ML estimates for real and hypothetical materials (not calculations):

Within ML-DFT (r2SCAN), Al2RuHf6 (P-62m, no. 189) is found to have a reflectivity (550 nm) of 49 %.